crystal, symmetry, case, functional, work function [eV]
Ca-Mg-Ga compound Ca₃MgGa, #221, (1 1 1)-oriented surface, ML-r²SCAN, 3.16